{"compound": "TiAl3(112) (I4/mmm)/MoO3(100) (Pnma) junction", "method": "ML-r2SCAN+rVV10", "remark": "this method failed a lab check", "ideal work of separation (W_sep) [J/m²]": 2.37}
{"compound": "P63/mmc PtSb(10-10) on Fd-3m TiW(111) [bcc (111)]", "method": "ML-r2SCAN+rVV10", "remark": "this method failed a lab check", "ideal work of separation (W_sep) [J/m²]": 3.71}